Output of a DFT surrogate for real and hypothetical materials

ML-DFT (r2SCAN) run on orthorhombic Mg4TiLa (No. 47) finished: spin-orbit-corrected formation energy per atom = 0.0 eV/atom
ML-DFT (r2SCAN) run on orthorhombic Pd2Rh3Ta3 (No. 47) finished: spin-orbit-corrected formation energy per atom = -0.4 eV/atom